{"compound": "tetragonal Ta3Re12Ge8Pt4", "space_group": "P4/mmm", "system": "(110) surface plane", "method": "an ML model of the study of adsorption in HSE06+D4 (starting from r2SCAN's structures)", "S adsorption energy (HSE06+D4) [eV]": -2.49}
{"compound": "orthorhombic Sc5Ta6Al5", "space_group": "Pmmn", "system": "(101) surface plane", "method": "ML-BEEF-vdW, on RPBE's structures", "energy of adsorption E_ad of hydrogen at the BEEF-vdW level [eV]": -1.05}
{"compound": "tetragonal Pt3Zn2", "space_group": "I4/mmm", "system": "(001) surface plane", "method": "ML-RPBE", "OH adsorption energy (RPBE) [eV]": 0.50}
{"compound": "orthorhombic PtFe2", "space_group": "Immm", "system": "(110) surface plane", "method": "ML-RPBE", "E_ads(N) from RPBE [eV]": -0.10}
{"compound": "Sc2S3", "space_group": "Fddd", "system": "(011) surface", "method": "ML-RPBE", "E_ads(N) from RPBE [eV]": 1.65}
{"compound": "cubic YLa3N4", "space_group": "Pm-3m", "system": "(100) surface plane", "method": "an ML model of the study of adsorption in HSE06 (starting from r2SCAN's structures)", "O adsorption energy (HSE06) [eV]": 0.48}
{"compound": "tetragonal Zr4TaWTc4C5", "space_group": "P4mm", "system": "(114) surface plane", "method": "an ML model of the study of adsorption in HSE06 (starting from r2SCAN's structures)", "H adsorption energy (HSE06) [eV]": -1.13}
{"compound": "SrLa2Al3", "space_group": "P6/mmm", "system": "(20-21) surface", "method": "an ML model of the study of adsorption in HSE06 (starting from r2SCAN's structures)", "S adsorption energy (HSE06) [eV]": -3.21}
{"compound": "orthorhombic CaCuIn2", "space_group": "Cmcm", "system": "(001) surface plane", "method": "an ML model of the study of adsorption in HSE06 (starting from r2SCAN's structures)", "H adsorption energy (HSE06) [eV]": -0.37}
{"compound": "Y2Rh3Zn", "space_group": "R-3m", "system": "(02-21) surface", "method": "ML-RPBE", "E_ads(H) from RPBE [eV]": -0.65}
{"compound": "rhombohedral SIn4", "space_group": "R-3m", "system": "(10-14) surface plane", "method": "an ML model of the study of adsorption in HSE06 (starting from r2SCAN's structures)", "O adsorption energy (HSE06) [eV]": 0.68}
{"compound": "tetragonal Cr2Co15Pd3Rh3", "space_group": "P-42_1c", "system": "(112) surface plane", "method": "ML-RPBE", "E_ads(C) from RPBE [eV]": 1.77}
{"compound": "triclinic SnBi25MnThSe18S3", "space_group": "P1", "system": "(001) surface plane", "method": "ML-RPBE", "OOH adsorption energy (RPBE) [eV]": 3.90}
{"compound": "Ti7NbC8", "space_group": "Fm-3m", "system": "(110) surface", "method": "ML-RPBE", "E_ads(O) from RPBE [eV]": -0.90}
{"compound": "cubic BaSr3Ag", "space_group": "Pm-3m", "system": "(100) surface plane", "method": "ML-RPBE", "E_ads(H) from RPBE [eV]": -0.55}
{"compound": "monoclinic Y3NiHfN5", "space_group": "C2/m", "system": "(310) surface plane", "method": "an ML model of the study of adsorption in HSE06+D4 (starting from r2SCAN's structures)", "H adsorption energy (HSE06+D4) [eV]": -0.95}
{"compound": "Ni3Zr4S8", "space_group": "P3m1", "system": "(0001) surface", "method": "ML-RPBE", "E_ads(C) from RPBE [eV]": 3.91}
{"compound": "monoclinic Sm2GaGe", "space_group": "P2_1/m", "system": "(10-1) surface plane", "method": "ML-RPBE", "E_ads(H) from RPBE [eV]": -0.20}
{"compound": "rhombohedral IrZn4C3", "space_group": "R-3m", "system": "(10-11) surface plane", "method": "ML-RPBE", "E_ads(C) from RPBE [eV]": 3.35}
{"compound": "rhombohedral Fe26Pt3", "space_group": "R-3m", "system": "(11-26) surface plane", "method": "ML-BEEF-vdW, on RPBE's structures", "energy of adsorption E_ad of hydrogen at the BEEF-vdW level [eV]": -0.52}
{"compound": "cubic FeZn", "space_group": "Pm-3m", "system": "(110) surface plane", "method": "ML-RPBE", "E_ads(H) from RPBE [eV]": -0.41}
{"compound": "Sr2SN", "space_group": "P4/mmm", "system": "(110) surface", "method": "ML-DFT-r2SCAN", "r²SCAN ΔE_ads(O) [eV]": 0.00}
{"compound": "tetragonal NbPt12In3", "space_group": "P4/mmm", "system": "(113) surface plane", "method": "an ML model of the study of adsorption in HSE06 (starting from r2SCAN's structures)", "adsorption energy E_ads of OH calculated with the HSE06 hybrid functional [eV]": -0.44}
{"compound": "orthorhombic La21Ti2Mn", "space_group": "Amm2", "system": "(122) surface plane", "method": "ML-BEEF-vdW, on RPBE's structures", "energy of adsorption E_ad of nitrogen at the BEEF-vdW level [eV]": -2.61}